Properties predicted by machine learning for real and hypothetical materials

Calculations on LaNi2PtB (Imma) with ML-r2SCAN yield a ħω_p of 2.68 eV.

Calculations on Pb2HfO6 (P42/mnm) with ML-r2SCAN, quasi-harmonic to first order yield an average linear CTE at 300 K (r2SCAN) of 3.7 ×10⁻⁶ K⁻¹.

With ML-r2SCAN, we obtain for Lu2Mg2Be3Te8 (Pnn2) a bulk modulus B_0 of 44.7 GPa.

Calculations on a (010)-oriented surface of CuSb2Pd3O12 (P1) with ML-r2SCAN+rVV10 yield a surface energy γ of 1.24 J/m^2.

Calculations on Sr3MgBi8O16 (P63cm) with ML-r2SCAN (remark: without LO-TO splitting) yield a highest Γ-point phonon frequency of 666 cm-1.

Calculations on F(S) in ScPSe3S (P-1) with ML-DD-RSH-CAM (remark: further charges may be stable) yield a (0/+1) thermodynamic transition level above the valence band edge of 0.90 eV.

With ML-RPBE, we obtain for a (111)-oriented surface of LiRhZnGe (F-43m) a H adsorption energy (RPBE) of -0.09 eV.

With ML-r2SCAN+rVV10 with HSE06 band edges, we obtain for Ag(111) on Sn-ended SrSnO3(010) (orthorhombic perovskite structure) an electron injection barrier of 1.04 eV.